Rough figures, taken from calculations and perturbed at random

{"compound": "α-quartz silicon(IV) oxide", "system": "S–Al complex (S_O–Al_Si)", "method": "approximate HSE", "transition level above valence band (0/-1) [eV]": 2.98}
{"compound": "wurtzite GaN", "space_group": "P63mc", "system": "Li on Ga's site next to Zn on Ga's site", "method": "approximate HSE", "transition level above valence band (-1/-2) [eV]": 1.15}